trigonal BaZnO2(01-12)/hexagonal InN(11-20) by ML-r2SCAN+rVV10 (remark: this method failed a lab check) → work of separation 1.72 J/m²
face-centered cubic Pt(111)/cubic Cu3NbSe4(110) by ML-r2SCAN+rVV10 (remark: this method failed a lab check) → work of separation 1.64 J/m²
tetragonal AlInAs2(100) [zincblende (110)]/cubic NaBr(100) by ML-r2SCAN+rVV10 (remark: this method failed a lab check) → work of separation 0.27 J/m²
chalcopyrite AgInTe2(001)/cubic ZrMo2(111) by ML-r2SCAN+rVV10 (remark: this method failed a lab check) → work of separation 3.01 J/m²